Estimates for ideal, clean interfaces

[estimated r2SCAN+rVV10] Pm-3n V3Sb (110)/Fm-3m LaH2 (111) interface: work of interfacial separation = 2.42 J m⁻²